Estimates, from a fitted model

Columns: ML-estimated workfunction [eV]; ML-estimated bulk modulus [GPa]; ML-estimated average atomic volume [Å³]; ML-estimated melting temperature [K]; ML-estimated Debye temperature Θ_D [K]
Rb0.98Na0.02 | 2.13 2.49 89 308 57.5
Te2PbSe2O9 | 5.37 38.3 15.6 882 227
CoFPbSe | 4.42 60 18.2 1085 192
SrGdCo2Au6 | 3.90 106 18.9 1324 179